# Learned estimates of DFT results (not first-principles results)

When Zr$_\text{Lu}$ in Lu$_2$Ti$_4$O$_{11}$ (space group C2/c) is calculated with ML-DD-RSH-CAM (remark: further charges may be stable), the (+1/0) charge transition level above the VBM is 4.87 eV.
We ran ML-DD-RSH-CAM on N$_\text{O}$ in Cd$_5$OS$_4$ (space group I$\bar{4}$m2) (remark: further charges may be stable) and found that its (+1/0) charge transition level above the VBM is 0.88 eV.
When interstitial H in Ge (space group Pnnm) is calculated with ML-r²SCAN with HSE06 band edges (remark: further charges may be stable), the (+1/0) charge transition level above the VBM is 0.55 eV.
We ran ML-HSE06 on interstitial Sb in TaSbH2Br8 (space group P-1) (remark: further charges may be stable) and found that its (+1/0) charge transition level above the VBM is 1.80 eV.
We ran ML-r²SCAN with HSE06 band edges on C on O's site in In6UO12 (space group R-3) (remark: further charges may be stable) and found that its (+1/0) charge transition level above the VBM is 2.90 eV.
We ran ML-HSE06 on V$_\text{Pb}$ in MgPbSe$_3$S (space group Pmc2$_1$) (remark: further charges may be stable) and found that its (+1/0) charge transition level above the VBM is 0.13 eV.
We ran ML-DD-RSH-CAM on Al on S's site in CsAlS2 (space group I-42d) (remark: further charges may be stable) and found that its (+1/0) charge transition level above the VBM is 2.94 eV.
When O$_\text{N}$ in Ca$_4$GeN$_4$ (space group P2$_1$/c) is calculated with ML-HSE06 (remark: further charges may be stable), the (+1/0) charge transition level above the VBM is 2.39 eV.
We ran ML-r²SCAN with HSE06 band edges on Sb$_\text{Si}$ in Ru$_3$Al$_2$Si$_3$ (space group P$\bar{1}$) (remark: further charges may be stable) and found that its (+1/0) charge transition level above the VBM is 0.51 eV.
When Si on B's site in Ca3(BO3)2 (space group R-3c) is calculated with ML-r²SCAN with HSE06 band edges (remark: further charges may be stable), the (+1/0) charge transition level above the VBM is 3.44 eV.
When O$_\text{Se}$ in AcCuSe$_2$ (space group P2$_1$/c) is calculated with ML-HSE06 (remark: further charges may be stable), the (+1/0) charge transition level above the VBM is 0.01 eV.
We ran ML-r²SCAN with HSE06 band edges on Se$_\text{S}$ in CsPO$_2$S (space group P$\bar{1}$) (remark: further charges may be stable) and found that its (+1/0) charge transition level above the VBM is 0.87 eV.